A fitted model's guesses for possibly hypothetical materials (not calculations).

When Li4Zn3Si2O8(O2) (C2221, #20) is calculated with ML-r2SCAN and HSE06, the high-frequency dielectric constant ε∞ is 2.76.
We ran ML-r²SCAN on HoLu3Hf8O22 (C2/c, #15) and found that its high-frequency dielectric constant ε∞ is 4.21.